Rough figures, taken from calculations and perturbed at random

[approximate HSE06] wurtzite GaN, P_N-F_i complex (remark: F_i can rearrange into a lower defect): binding energy in the neutral charge state = 0.13 eV
[approximate r2SCAN] WSe2 (P63/mmc), Ge in interstitial configuration [0], bulk 2H, unpaired electrons: 2 (remark: r2SCAN's barrier changed by -0.14 eV from the smaller supercell to the larger, so it may not be converged in the cell's size; If the spin changes on the way, to 0 unpaired electrons, the barrier in r2SCAN could be as low as 0.63 eV; If the spin changes on the way, to 0 unpaired electrons, the barrier in HSE06 could be as low as 0.56 eV): kinetic barrier to long-range diffusion (within the (0 0 1) plane) = 0.89 eV
[approximate HSE06] monoclinic HfO2, substitutional W on the Hf sublattice next to interstitial H (remark: some electrons of W_Hf–H_i(-2) may be the host's own): -1/-2 level, VBM-referenced = 5.01 eV
[approximate HSE06] 4H-SiC, Ti-on-Si substitution next to Si substituting for C: stabilization energy of the pair in Si_C(+1) + Ti_Si(0) + 2 h⁺ → Si_C–Ti_Si(+3) = 1.9 eV
[approximate HSE06] β-Ga2O3, V_Ga defect next to Zr on the Ga sublattice (remark: Zr_Ga–v_Ga(+2) can rearrange into a lower defect; the host may rearrange around Zr_Ga–v_Ga(+2); the host may rearrange around Zr_Ga–v_Ga(+1); Zr_Ga–v_Ga can rearrange into a lower defect): (+2/+1) level measured from the valence band maximum = 1.54 eV
[approximate HSE06] zinc-blende GaP (F-43m), V_Ga-H_i complex (remark: v_Ga can rearrange into a lower defect): binding energy (Fermi level at mid-gap) = 2.69 eV
[approximate HSE06] α-Al2O3, substitutional Hf on the Al site as a nearest neighbour of the La_Al substitutional defect: binding energy (positive if they attract) (Fermi level at mid-gap) = 0.47 eV
[approximate HSE06] MgO (Fm-3m), 1NN complex of the H interstitial with Ti substituting for Mg: transition level for +1/0 relative to the VBM = 3.71 eV